ML-r2SCAN+rVV10 gives the TaSi2(11−21)–W(110) interface (remark: this method failed a lab check) a work of adhesion (limited to the metal's work of cohesion) of 4.78 J m-2.
ML-r2SCAN gives Ru7AgSb2 (I4/mmm, tetragonal) a ρλ along the worst axis of 30.8 ×10⁻¹⁶ Ω m².
ML-r2SCAN+rVV10 predicts that C7H8N4 (P21212, orthorhombic) has an energy offset of the second conduction band from the first of 0.01 eV.
ML-r2SCAN+rVV10 predicts that LaCoSe5 (Fm-3m, cubic) has an imaginary part of the interband dielectric function at 5 eV of 6.35.
ML-r2SCAN+rVV10 predicts that Si4RhS (C2/m, monoclinic) has an imaginary part of the interband dielectric function at 0.75 eV of 10.1.
ML-r2SCAN gives Si3Au4Al (P4/mmm, tetragonal) a ρλ along the worst axis of 14.6 ×10⁻¹⁶ Ω m².
ML-r2SCAN predicts that Al8Zn4Fe4Re3Ru (I-4m2, tetragonal) has an interband ε_2 averaged over 800–2500 nm of 35.3.
ML-r2SCAN predicts that Al2Pd3Pt2Au3 (Pm-3m, cubic) has a Debye temperature from the mean phonon frequency of 259 K.